Estimated by a model fitted to DFT

formula & functional & work of separation [J/m²] \\
\hline
bcc Li (110)/hexagonal Be (0001) stack & ML-estimated r2SCAN+rVV10 & 2.1 \\